Estimated by a model fitted to DFT

## zinc-blende SiC, C on Si's site next to Ni on C's site
ML-HSE06 results
remark: shallow levels aren't counted
location of ε(+2/+1) above the valence band edge: 0.56 eV

## germanium, complex of a gallium atom occupying a germanium site and an oxygen atom at an interstitial site
ML-estimated HSE06 results
binding energy (positive if they attract) (Ga_Ge(-1) + O_i(0) → Ga_Ge–O_i(-1)): 0.12 eV

## CdTe (F-43m), Be in interstitial configuration carrying total charge +2, zinc-blende
ML-HSE06 results
migration barrier: 0.72 eV

## α-Al2O3, substitutional As on the O site in the first coordination shell of the Si_Al substitutional defect
ML-HSE06 results
remark: shallow levels aren't counted
transition level below conduction band (+2/+1): 5.98 eV

## rutile GeO2, Li on Ge's site next to Sb on Ge's site
ML-estimated HSE06 results
remark: shallow levels aren't counted
location of ε(-1/-2) above the valence band edge: 1.46 eV

## wurtzite GaN, Te-on-N substitution in the first coordination shell of an interstitial Fe atom
ML-predicted HSE06 results
binding energy at E_F = the valence band's top: -1.21 eV

## In0.5Ga0.5As, with In and Ga in alternate (001) planes (the real alloy is mostly random), complex of a titanium atom occupying an indium site and the indium vacancy
ML-estimated HSE06 results
remark: shallow levels aren't counted
(-1/-2) level measured from the valence band maximum: 0.56 eV

## HfZrO4 (Pc), Si on the Zr site next to interstitial Fe, an ordered alloy
ML-HSE06 results
remark: shallow levels aren't counted
ε(+2/+1) above the valence band maximum: 2.75 eV